Properties predicted by machine learning for real and hypothetical materials.

## Lu₄O₃N₂ (Cmcm), (010) face
ML-r²SCAN results
ionization potential (IP): 4.44 eV

## In₃Sc₂ThTe₆ (C2/m)
ML-r²SCAN+rVV10 results
formation enthalpy: -0.99 eV/atom